Compound & Theory & Remark & Result \\
\hline
hexagonal NiSb(10-10)/cubic Sc2O3(110) interface & ML-r²SCAN+rVV10 with HSE06 band edges & this method failed a lab check & n-type barrier height 2.5 eV \\
junction between In0.8125Al0.1875P and Al0.5625Ga0.4375As grown on AlAs0.875Sb0.125(001) & ML-HSE06 + spin-orbit coupling & this method failed a lab check & VBO (In0.8125Al0.1875P relative to Al0.5625Ga0.4375As) -0.3 eV \\
marcasite-type NiSb2(010)/rhombohedral CaPdF6(01-12) & ML-r²SCAN+rVV10 & this method failed a lab check & ideal work of separation (W_sep) 1.1 J m⁻² \\
hexagonal Sm(0001)/hexagonal Hf2S(0001) & ML-r²SCAN+rVV10 & this method failed a lab check & ideal work of separation (W_sep) 3.1 J m⁻² \\